Estimated by a model fitted to DFT

ML-r2SCAN gives migration of interstitial La in ZrSiO4 (I41/amd) (zircon-type, charge +3) a migration energy of 1.58 eV. ML-estimated r2SCAN predicts that migration of interstitial Mn in ZrO2 (P42/nmc) (tetragonal, charge +2) has a diffusion barrier of 2.15 eV.